Rough figures, taken from calculations and perturbed at random.

As for P21/c Ag2SiS3(001) on Fm-3m MgO(100), the conduction band offset E_c(Ag₂SiS₃) − E_c(MgO) with approximate r²SCAN+rVV10 with HSE06 band edges comes out at -3.36 eV.
Approximate r²SCAN puts the segregation energy E_seg from the GaAs interior for AlAs on (001) GaAs with Sb substitution for As at the interface (2D concentration of 0.78×10¹⁴ atoms per cm²) at -0.01 eV.
With approximate r²SCAN, the energy barrier for three-dimensional migration for Co migration by the interstitial mechanism in Ge (Fd-3m, diamond-cubic, charge +1, unpaired electrons: 2) (remark: The search reached its limit of time before it had tried every likely hop, so a lower path is likelier than usual) is about 0.4 eV.
Next is a pair made of a titanium atom occupying a molybdenum lattice site and a carbon atom occupying a sulfur lattice site in molybdenite (MoS₂) (#194), where approximate HSE puts the pairing energy for C_S⁰ + Ti_Mo¹⁻ → (C_S-Ti_Mo)¹⁻ (> 0 is attractive) at 0.35 eV.
